Learned estimates of DFT results for possibly hypothetical materials.

ML-DFT (r2SCAN) run on glassy Si₀.₆₄La₀.₃₆O₁.₁₂₉N₀.₄₆₁ (remark: a learned potential made the glass) finished: E_form = -2.65 eV/atom
ML-DFT (r2SCAN) run on SmFe₂GeC (Cmcm), (112) face finished: CO adsorption energy (r2SCAN) = -2.41 eV
ML-r2SCAN+rVV10 run on bilayer VSe (remark: this method failed a lab check) finished: work of adhesion = 0.378 J/m2
ML-r2SCAN with HSE06 band edges run on Ga₇BN₈ (Cm), substitutional Be impurity at the B site (BeB), in the growth limit that most favours this defect (remark: further charges may be stable) finished: formation energy with the Fermi level at midgap = -0.74 eV
ML-DFT (r2SCAN) run on Ir2PdGe (Immm) finished: electron-phonon resistivity at 300 K = 18.3 μΩ·cm
an ML model of a dielectric-dependent hybrid+SOC run on strontium titanate/PbHfₓGe₁₋ₓO₃ (x = 0.5) interface (substrate: PrScO₃(001)) (remark: this method failed a lab check) finished: conduction band offset (PbHf₀.₅Ge₀.₅O₃ relative to SrTiO₃) = 0.36 eV
ML-DFT (r2SCAN) run on Y₃MgN₃ (P4/mmm) finished: formation enthalpy = -1.57 eV/atom
an ML model of a dielectric-dependent hybrid+SOC run on calcium stannate/LaAlₓSc₁₋ₓO₃ (x = 0.75) interface (substrate: AgNbO₃(001)) (remark: this method failed a lab check) finished: conduction band offset (LaAl₀.₇₅Sc₀.₂₅O₃ relative to CaSnO₃) = 1.76 eV
ML-r2SCAN+rVV10 run on BaCuScSeS₂ (Cmcm) (remark: without LO-TO splitting) finished: maximum zone-center phonon frequency (no LO-TO splitting) = 307 cm^-1
ML-DFT (r2SCAN) run on a-HfO₂–largely disordered PtZr interface, interfacial oxygen 4.5 nm⁻² (remark: a learned potential made the glass; this method failed a lab check) finished: WF_eff = 3.85 eV
ML-r2SCAN+rVV10 run on VIr₃ (100)/strontium hydride (100) interface (remark: this method failed a lab check) finished: interfacial work of separation = 2.66 J/m2
ML-DFT (r2SCAN) run on Ca₄RuO₆ (R3̄c), (112̄0) face finished: ionization potential (IP) = 2.69 eV